- Zr$_{5}$Pb$_{3}$/BP(001) metal-semiconductor junction: ML-r2SCAN interface energy 0.5 J/m²
- TlInBr2Cl2 [Cc]: ML-r2SCAN static dielectric constant 11
- In6 S7 Se1 Y2 [P1]: ML-r2SCAN electronic contribution to the dielectric constant from r2SCAN 9
- (HfO$_{2}$)$_{0.356}$(ZrO$_{2}$)$_{0.278}$(GeO$_{2}$)$_{0.256}$(Y$_{2}$O$_{3}$)$_{0.111}$ glass: ML-r2SCAN with HSE06's shift (remark: a learned potential made the glass; this method failed a lab check) estimated band gap energy by the Tauc method 5.3 eV
- Br1 Cu1 O2 Sr2 [R-3m], point defect Ce$_{\mathrm{Sr}}$: ML-DD-RSH-CAM (remark: further charges may be stable) (+1/0) thermodynamic transition level above the valence band edge 4.4 eV
- YCo2AsN [Cmcm], neutral N vacancy, N-rich: ML-r2SCAN formation energy 2.2 eV
- As1 F7 Sr1 [P-1]: ML-r2SCAN effective mass (holes) 6 m_e
- Ag$_{3}$Zr$_{2}$F$_{14}$ (silver zirconium fluoride) [Fddd]: ML-HSE06 electronic part of the relative permittivity (ε$_{el}$) 2.8
- Ag1 Bi1 O8 Te2 [C2/m]: ML-r2SCANh static dielectric constant 19
- Sb1 Se1 Te1 [Pmn2$_{1}$]: ML-HSE06 estimated E$_{g}$ 0.0 eV
- amorphous Ge24Si17As17Ga42: an ML model of a learned potential density 4.7 g/cm³
- BaZrO3/SrSnO3 on Ba0.5Pb0.5TiO3(001): an ML model of a dielectric-dependent hybrid with spin–orbit coupling (remark: this method failed a lab check) valence band discontinuity ΔE$_{v}$ (positive if higher in BaZrO$_{3}$) 0.4 eV
- InGaAs$_{2}$–a-Ti$_{0.7}$Nb$_{0.3}$O$_{1.84}$N$_{0.2}$ interface: ML-r2SCAN with hybrid band edges (remark: a learned potential made the glass; this method failed a lab check) electron tunneling barrier 1.3 eV
- Sr5IrIn [C2/c]: ML-r2SCAN formation energy from the elements -0.3 eV per atom
- rhombohedral SmSI(0001) on top of tetragonal InGaP$_{2}$(100) [zincblende (110)]: ML-r2SCAN+rVV10 (remark: this method failed a lab check) work of separation 0.2 J/m²
- rock-salt ErAs(100)/tetragonal BPO$_{4}$(100): ML-r2SCAN+rVV10 with HSE06 band edges (remark: this method failed a lab check; 4f levels left out) Schottky barrier height for electrons 1.7 eV